Estimates, from a fitted model

Columns: ML-estimated Debye θ [kelvin]; ML-estimated point of fusion [kelvin]
BaMgO5Y2: 460, 2178
PrIr2B2: 272, 2204
DyHB2: 567, 2071
HoOs2: 270, 2667
V2AlN: 666, 2094
GdSb2 [Fd-3m, no. 227]: 211, 1477
CeFe3Cr4O12: 590, 1895
MnSi2: 729, 1498
MnSnPt0.6Ir0.4: 227, 1403
Li2TiSn: 352, 1233
NbTaCo: 317, 1909
Sn4Pb2O: 141, 582
Y3In5O12 [Ia-3d]: 458, 2221
Ag2GePbS4: 177, 982
EuB4Pd4: 314, 1584
LaAl20Rh2: 451, 1312
LaAlAs2: 303, 1766
CsLu5O8: 340, 2481
HfSrP2O8: 429, 1766
SbAu2: 166, 878
Cr8Fe3HgSe16: 246, 1305
Mo0.7281Fe0.0809Zr0.034B2: 789, 2386
Cu2GaCo: 395, 1172
BaNiGe3: 313, 1247